Values estimated by a neural network (not simulated directly):

At the ML-r2SCAN+rVV10 level, monolayer Bi2Se3 on Ti(0001) shows a unrelaxed work of separation of 5.69 J/m².

At the ML-r2SCAN+rVV10 level, PdSe$_{2}$ monolayer in contact with Ga(010) shows a unrelaxed work of separation of 2.38 J/m².

At the ML-r2SCAN+rVV10 level, monolayer SnO on TiC(100) shows a unrelaxed work of separation of 0.77 J/m².

At the ML-r2SCAN+rVV10 level, GeS monolayer in contact with Ca$_{2}$N shows a unrelaxed work of separation of 2.28 J/m².

According to ML-r2SCAN+rVV10, ZrNCl monolayer in contact with Sb(0001) has a unrelaxed work of separation of 0.20 J/m².

At the ML-r2SCAN+rVV10 level, MoSe$_{2}$ monolayer in contact with Pt(100) shows a unrelaxed work of separation of 1.43 J/m².

According to ML-r2SCAN+rVV10, monolayer arsenene on Zr(0001) has a unrelaxed work of separation of 4.05 J/m².

At the ML-r2SCAN+rVV10 level, MoSSe monolayer (Se side down) in contact with VTe$_{2}$ shows a unrelaxed work of separation of 0.30 J/m².

At the ML-r2SCAN+rVV10 level, PbI$_{2}$ monolayer in contact with Ru(0001) shows a unrelaxed work of separation of 0.71 J/m².

At the ML-r2SCAN+rVV10 level, BiOCl monolayer in contact with Au(111) shows a unrelaxed work of separation of 0.38 J/m².

According to ML-r2SCAN+rVV10, monolayer antimonene on AuAl2(111) has a unrelaxed work of separation of 0.87 J/m².

At the ML-r2SCAN+rVV10 level, MoS$_{2}$ monolayer in contact with PdTe$_{2}$ shows a unrelaxed work of separation of 0.28 J/m².

According to ML-r2SCAN+rVV10, monolayer BiOI on HfTe2 has a unrelaxed work of separation of 0.21 J/m².

At the ML-r2SCAN+rVV10 level, MoSe$_{2}$ monolayer in contact with NiAl(110) shows a unrelaxed work of separation of 0.74 J/m².

At the ML-r2SCAN+rVV10 level, monolayer phosphorene on IrO2(110) shows a unrelaxed work of separation of 2.65 J/m².

At the ML-r2SCAN+rVV10 level, monolayer GeS on Rh(110) shows a unrelaxed work of separation of 4.39 J/m².